Estimated by a model fitted to DFT

ML-predicted r2SCAN+rVV10 gives an YNi2(100) [Fd-3m]/Al2O3(11-23) [R-3c] junction (remark: this method failed a lab check: work of separation) a work per unit area to separate the interface into two free surfaces of 2.56 J m⁻².
ML-predicted r2SCAN+rVV10 predicts that a HoTl(111) [Pm-3m]/HfB2(11-20) [P6/mmm] junction has a work per unit area to separate the interface into two free surfaces of 3.07 J m⁻².
ML-predicted r2SCAN+rVV10 predicts that a Ni2Si(100) [Pnma]/Bi2Ir2O7(100) [Fd-3m] junction has a work per unit area to separate the interface into two free surfaces of 2.25 J m⁻².
ML-predicted r2SCAN+rVV10 predicts that P63/mcm Ta5N6(0001) on Pm-3m TmAu(110) has a work per unit area to separate the interface into two free surfaces of 2.51 J m⁻².
ML-predicted r2SCAN+rVV10 gives a MnBi(10-10) [P63/mmc]/YGe(010) [Cmcm] junction a work per unit area to separate the interface into two free surfaces of 1.44 J m⁻².
ML-predicted r2SCAN+rVV10 predicts that a La(100) [Fm-3m]/FeAl6(001) [Cmcm] junction has a work per unit area to separate the interface into two free surfaces of 2.52 J m⁻².
ML-predicted r2SCAN+rVV10 predicts that Fm-3m CaO(100) on I-42m Cu2ZnSiTe4(110) has a work per unit area to separate the interface into two free surfaces of 0.55 J m⁻².
ML-predicted r2SCAN+rVV10 predicts that a MoGe2(001) [Pnma]/Ti2N(110) [P42/mnm] junction has a work per unit area to separate the interface into two free surfaces of 4.24 J m⁻².